Surrogate-model predictions for materials that may not exist (not simulated directly)

We ran ML-r2SCAN with HSE06 band edges on interstitial Si in CaSiO3 [P4/mbm] (remark: further charges may be stable) and found that its ε(0/1−) − E_v is 4.89 eV.
We ran ML-r2SCAN on non-crystalline Se-As-Ge-Te (8 at.% As, 6 at.% Ge and 6 at.% Te, balance Se) (remark: a learned potential made the glass) and found that its ε_s is 10.0.